Machine-learning estimates, not calculations

Task: estimate the surrogate r²SCAN+rVV10 result for PaIr3(111) on a FeNi3(111) substrate.
Answer: work of separation 4.3 J/m²